Estimated by a model fitted to DFT

Within ML-estimated r²SCAN+rVV10, Co2Si-structured Ni2Si (101) covered by Li (110) (remark: this method has passed no lab check, and failed one on pairs that react) is found to have a work of separation of 2.56 J/m². cubic LaTe (100)/tetragonal NbAs (101) was studied in ML-estimated r²SCAN+rVV10, where its work of separation equals 1.99 J/m².